# A fitted model's guesses for possibly hypothetical materials

We ran ML-r2SCAN+rVV10 with HSE06 band edges on the Ag(111)/SnO2(100) interface (remark: this method failed a lab check) and found that its barrier height ΦBn is -0.4 eV. We ran ML-hybrid DFT (HSE06) on CaCd2TeO6 in P2_1/c, no. 14 and found that its predicted bandgap is 3.5 eV. When CaAg2SiTeS3 in P1 is calculated with ML-r2SCAN and r2SCAN+rVV10, the clamped-ion dielectric permittivity ε(∞) is 6.5. When In0.9375Ga0.0625As0.0625P0.9375/Zn0.5625Cd0.4375Se on a (001) InP substrate is calculated with ML-HSE06 + spin-orbit coupling (remark: this method failed a lab check), the valence band offset (In0.9375Ga0.0625As0.0625P0.9375 relative to Zn0.5625Cd0.4375Se) is 0.4 eV.